Rough figures, taken from calculations and perturbed at random

Task: estimate the approximate HSE06 result for the 1NN complex of Mg occupying one Al site with an extra H atom between lattice sites in sapphire (Al2O3).
Answer: binding energy for all-neutral constituents 5.82 eV

Q: What does approximate HSE06 give for Sn on the Hf sublattice as a nearest neighbour of Al occupying one Hf site in monoclinic HfO2 in P21/c?
A: The binding energy (positive if they attract) (Al_Hf(-1) + Sn_Hf(-2) → Al_Hf–Sn_Hf(-3)) is 0.27 eV.

Q: What does approximate HSE06 give for a vacancy on the O sublattice in the first coordination shell of a single Ge atom replacing Ga in β-Ga2O3 in C2/m (remark: Ge_Ga–v_O(+3) has rearranged away from the named sites)?
A: The +3/+1 charge-state transition energy above the VBM is 2.06 eV.

Q: What does approximate HSE06 give for a Mn_i interstitial in diamond cubic Si in Fd-3m?
A: The distance of the +2/+1 level below the conduction band is 0.73 eV.